Within ML-r2SCAN+rVV10, amorphous Ge19Se74S7 (remark: a learned potential made the glass) is found to have a mean coordination number ⟨r⟩ of 2.4.
Sc₂SeS₂ (Immm, #71) was studied in ML-r2SCAN+rVV10 shifted to the HSE06 gap, where its Vd equals 7.6.
Within ML-r2SCAN+U, Sr2AuTiO6 (I4/m) is found to have a reflectance (λ = 550 nm) of 18.7 %.
ordered Rb₀.₅K₀.₅PS₂ (C2, #5) was studied in ML-r2SCAN+rVV10 shifted to the HSE06 gap, where its birefringence at 589 nm equals 0.35.